Output of a DFT surrogate for materials that may not exist (not calculations)

* crystalline NbTiN₂ on amorphous Al₂O₃, with 4.5 interfacial O atoms per nm²: ML-r2SCAN meta-GGA (remark: a learned potential made the glass) unrelaxed W_sep 3.8 J/m2
* MnZr on amorphous Al₂O₃: ML-r2SCAN meta-GGA (remark: a learned potential made the glass) unrelaxed W_sep 3.1 J/m2